Surrogate-model predictions

We ran estimated HSE06 on Se migration by the interstitial mechanism in TiO2 (I41/amd) (anatase, charge 0) and found that its migration barrier is 1.17 eV.
When Cl migration by the vacancy mechanism in MgO (Fm-3m) (rock-salt, on O's site, paired with a vacancy of O, charge +1) is calculated with ML-predicted r2SCAN, the migration barrier is 4.77 eV.
When Cr interstitial migration in tin dioxide (P4_2/mnm) (rutile, q=+6) is calculated with estimated r2SCAN, the migration barrier is 1.1 eV.
We ran ML-predicted HSE06 on Br interstitial migration in indium oxide (Ia-3) (bixbyite, q=+3) and found that its migration barrier is 1.55 eV.
We ran surrogate HSE06 on H migration by the interstitial mechanism in BAs (F-43m) (zinc-blende, charge +1) and found that its migration barrier is 0.61 eV.
When diffusion of the C_Te-V_Te complex in cadmium telluride (q=0) is calculated with estimated r2SCAN, the migration barrier is 1.67 eV.
We ran ML-predicted r2SCAN on Ru interstitial migration in zinc telluride (q=+1) and found that its migration barrier is 0.82 eV.
We ran ML-predicted r2SCAN on Sb migration by the interstitial mechanism in Cu2O (Pn-3m) (cuprite, charge +3) and found that its migration barrier is 1.02 eV.
When Si interstitial migration in tungsten disulfide (P6_3/mmc) (bulk 2H, q=+4) is calculated with ML-HSE06, the migration barrier is 1.59 eV.
We ran surrogate HSE06 on P interstitial migration in tungsten diselenide (P6_3/mmc) (bulk 2H, q=-1) and found that its migration barrier is 1.21 eV.
When Ge migration by the interstitial mechanism in ZrO2 (P42/nmc) (tetragonal, charge -2) is calculated with ML-r2SCAN, the migration barrier is 1.17 eV.
We ran estimated r2SCAN on diffusion of the Ru_C-V_C complex in titanium carbide (Fm-3m) (rock-salt) and found that its migration barrier is 4.55 eV.
When F interstitial migration in molybdenum disulfide (P6_3/mmc) (bulk 2H, q=+1) is calculated with ML-estimated r2SCAN, the migration barrier is 1.25 eV.
We ran ML-predicted HSE06 on Mo interstitial migration in silicon carbide (P6_3mc) (4H, q=+4) and found that its migration barrier is 2.49 eV.
When Br migration by the interstitial mechanism in LiTaO3 (R3c) (rhombohedral, charge -1) is calculated with surrogate r2SCAN, the migration barrier is 1.13 eV.
When Ga interstitial migration in silica (P3_221) (α-quartz, q=+3) is calculated with estimated r2SCAN, the migration barrier is 0.2 eV.
When W migration by the interstitial mechanism in GaAs (F-43m) (zinc-blende, charge +2) is calculated with ML-estimated r2SCAN, the migration barrier is 1.33 eV.
When S interstitial migration in zinc oxide (q=-2) is calculated with estimated HSE06, the migration barrier is 1.06 eV.
When diffusion of the Cu_Ge-V_Ge complex in germanium dioxide (P4_2/mnm) (rutile, q=-6) is calculated with estimated r2SCAN, the migration barrier is 2.21 eV.
When Al interstitial migration in boron nitride (P6_3/mmc) (hexagonal, q=-1) is calculated with estimated r2SCAN, the migration barrier is 0.36 eV.
We ran ML-estimated r2SCAN on diffusion of the Br_S-V_S complex in zinc sulfide (F-43m) (zinc-blende, q=+1) and found that its migration barrier is 2.57 eV.
When Ni interstitial migration in alumina (R-3c) (corundum, q=+1) is calculated with ML-HSE06, the migration barrier is 2.11 eV.
We ran ML-estimated r2SCAN on Pt interstitial migration in lanthanum aluminate (R-3c) (rhombohedral, q=+2) and found that its migration barrier is 2.47 eV.
We ran ML-estimated HSE06 on diffusion of the Te_Se-V_Se complex in zinc selenide (q=-2) and found that its migration barrier is 2.76 eV.
When Sb migration by the interstitial mechanism in YOF (R-3m) (rhombohedral, charge +3) is calculated with ML-r2SCAN, the migration barrier is 2.15 eV.
When As interstitial migration in gallium phosphide (q=+1) is calculated with surrogate HSE06, the migration barrier is 0.65 eV.
We ran ML-estimated r2SCAN on diffusion of the O_F-V_F complex in yttrium fluoride (Pnma) (orthorhombic, q=+2) and found that its migration barrier is 0.64 eV.
When F interstitial migration in gallium nitride (q=+1) is calculated with ML-r2SCAN, the migration barrier is 1.71 eV.
We ran ML-r2SCAN on Au interstitial migration in gallium antimonide (q=+1) and found that its migration barrier is 0.37 eV.
We ran ML-predicted HSE06 on Ta interstitial migration in hafnium silicate (I4_1/amd) (zircon-type, q=+3) and found that its migration barrier is 0.67 eV.
When As interstitial migration in YAG (Ia-3d) (garnet, q=+3) is calculated with ML-r2SCAN, the migration barrier is 1.23 eV.
We ran estimated r2SCAN on Cl interstitial migration in yttrium oxide (Ia-3) (bixbyite, q=-1) and found that its migration barrier is 1.57 eV.